Na2TiF6 (P-3m1); ML-DFT-r2SCAN; conduction-band effective mass 25.4 m_0
Li2Fe3N3(001) slab (Cm); ML-RPBE; DFT-RPBE adsorption energy E_ads of N 1.08 eV
Ag(001)/Ga2O3(11−20) (corundum structure) interface; ML-r2SCAN+rVV10 with HSE06 band edges; electron barrier height 0.55 eV
Im-3m Mo(110) on 6H SiC(10-10); ML-r2SCAN+rVV10 with HSE06 band edges (remark: this method failed a lab check); electron barrier height 1.39 eV
Mg2Cu/Ga2AsSb(001) stack; ML-r2SCAN with HSE06 band edges (remark: this method failed a lab check); electron barrier height -0.04 eV
Rb4Zn2SnGe (Amm2); ML-DFT-r2SCAN; conduction-band effective mass 0.64 m_0
face-centered cubic Ac(100) on top of marcasite-type OsSb2(010); ML-r2SCAN+rVV10 (remark: this method failed a lab check); interfacial work of separation 2.26 J/m2
PtTaWIr (F-43m); ML-DFT-r2SCAN; rigidity modulus 132 GPa